Source of all values: a machine-learned model estimating the named method's output, not calculations or measurements. Some random noise has been added.

Using surrogate r2SCAN, we find that the interface segregation energy for the CuTe (relaxed from COD 1526237)/Si(110) heterointerface hosting one Zn atom in place of a host Si atom (remark: an idealized interface) is -2.0 eV.
At the surrogate HSE06 level, the pairing energy (isolated neutral defects minus neutral pair, positive if bound) for Bi at a site normally held by Ge and an interstitial C atom in adjacent positions in the germanium lattice is 0.73 eV.
For one O atom in an interstitial position located at the Si(110)/ScRh3 (relaxed from COD 2310176) boundary (remark: an idealized interface), the interface segregation energy at the surrogate r2SCAN level of theory is -0.6 eV.
Here the pair stabilization energy (energy saved by combining two neutral defects into a neutral complex) for a complex of Y at a site normally held by Si and vanadium at an interstitial site at nearest-neighbour separation in 3C-SiC is given by surrogate HSE06 as 2.4 eV.
The predicted work of separation for HfO2(001) (tetragonal zirconia structure) covered first with 3/4 ML of F and then with Al(111) (remark: this method failed a lab check: a work of adhesion's change between two substrates), using surrogate r2SCAN+rVV10, is 1.6 J/m2.
The surrogate r2SCAN prediction for the bulk-to-interface transfer energy (dopant energy at the best interface site minus that in the semiconductor) of Zn occupying one Si site in the interfacial region of TiPt3/Si(110) (remark: an idealized interface) is -1.5 eV.
The surrogate HSE06 neutral-pair binding energy for the first-neighbour pair formed by interstitial Cr and the O_i defect in SnO2 is 2.9 eV.
For a defect pair in CeO2 with the Ru interstitial next to the Mn_i defect, the binding energy (energy released when two neutral defects form a neutral pair) at the surrogate HSE06 level of theory is about 0.9 eV.
